{"formula": "film of LaIr2 on AlSb(001)", "xc": "ML-r²SCAN", "interface energy [J m-2]": 0.25}
{"formula": "film of HfSi2 on diamond(111)", "xc": "ML-r²SCAN", "interface energy [J m-2]": 2.68}
{"formula": "film of Pt5Ga3 on Si(110), with Li segregated at the interface", "xc": "ML-r²SCAN", "interface energy [J m-2]": -0.53}
{"formula": "film of W on InAs(110)", "xc": "ML-r²SCAN", "interface energy [J m-2]": 1.85}
{"formula": "ErAs on β-Ga2O3(-201)", "xc": "ML-r²SCAN", "interface energy [J m-2]": -2.36}
{"formula": "LaGe on InAlAs2(001)", "xc": "ML-r²SCAN", "interface energy [J m-2]": -0.55}
{"formula": "film of PtSn4 on 6H-SiC(0001)", "xc": "ML-r²SCAN", "interface energy [J m-2]": 1.56}
{"formula": "film of MgPd on InAlP2(001)", "xc": "ML-r²SCAN", "interface energy [J m-2]": 0.52}
{"formula": "film of TiCo2Ga on 4H-SiC(000-1)", "xc": "ML-r²SCAN", "interface energy [J m-2]": 2.16}
{"formula": "film of VSb2 on InAlAs2(001)", "xc": "ML-r²SCAN", "interface energy [J m-2]": 0.79}
{"formula": "film of LaRu2 on O-terminated diamond(100)", "xc": "ML-r²SCAN", "interface energy [J m-2]": -4.72}
{"formula": "film of PtAl2 on ZnO(10-10)", "xc": "ML-r²SCAN", "interface energy [J m-2]": -1.82}
{"formula": "Sb on H-terminated diamond(001)", "xc": "ML-r²SCAN", "interface energy [J m-2]": 0.66}
{"formula": "GdSi on CdS(0001)", "xc": "ML-r²SCAN", "interface energy [J m-2]": -1.60}
{"formula": "V3Pt on GaP(001)", "xc": "ML-r²SCAN", "interface energy [J m-2]": 0.69}
{"formula": "film of PtIn2 on ZnO(10-10)", "xc": "ML-r²SCAN", "interface energy [J m-2]": 1.19}
{"formula": "film of ZrIr3 on CdZnTe2(001)", "xc": "ML-r²SCAN", "interface energy [J m-2]": 0.86}
{"formula": "film of Ni5Ga3 on 4H-SiC(0001)", "xc": "ML-r²SCAN", "interface energy [J m-2]": 1.45}
{"formula": "film of Mg on GaN(10-10)", "xc": "ML-r²SCAN", "interface energy [J m-2]": -0.02}
{"formula": "film of TaMoN on GaN(000-1)", "xc": "ML-r²SCAN", "interface energy [J m-2]": -0.28}
{"formula": "film of ErGa2 on c-BN(001)", "xc": "ML-r²SCAN", "interface energy [J m-2]": 3.41}
{"formula": "film of Zr2Ag on AlAs(001)", "xc": "ML-r²SCAN", "interface energy [J m-2]": -0.20}
{"formula": "film of YGa6 on 4H-SiC(0001)", "xc": "ML-r²SCAN", "interface energy [J m-2]": 1.49}
{"formula": "film of TaSn2 on BP(001)", "xc": "ML-r²SCAN", "interface energy [J m-2]": 1.28}